These calculated values have been blurred a little, so none is exact.

The entry for a vacancy of C next to interstitial H in C (Fd-3m) records the approximate DFT-HSE06 binding energy (neutral defects, energy cost of separating the pair) as 6.3 eV.
The approximate r2SCAN (VASP, on a learned potential's structure, coarse mesh) number for the energy of segregation per defect of the S-doped Ir Σ9(221) grain boundary (interstitial positions 1 and 2 both occupied) is -2.31 eV.
Q: What is the approximate DFT-r2SCAN upper limit of the migration energy for three-dimensional diffusion for V_Ti-mediated Sc_Ti diffusion in anatase TiO2 (q = -5) (remark: The guest and the vacancy have formal charges of one sign, so they may repel, and be kept together only by the definition)? A: 2.91 eV.
Approximate PBE0 predicts the (+/0) donor level above the valence band for Ga on In's site next to N on O's site in bixbyite In2O3 (Ia-3) to be 2.13 eV.
We consider S-doped Al at 600 K, for which the approximate DFT-r2SCAN free energy of solute segregation to grain boundaries is -0.6 eV.
